Machine-learning estimates, not calculations

1. monoclinic HfO2 in P21/c, C_O-Li_Hf pair: ML-predicted HSE06 (remark: shallow levels aren't counted) (+5/+3) level measured from the valence band maximum 1.29 eV
2. 4H-SiC in P63mc, single Cl atom replacing C immediately neighbouring the S-on-C substitution: estimated HSE06 binding energy (attraction positive) for Cl_C(-1) + S_C(0) → Cl_C–S_C(-1) 0.51 eV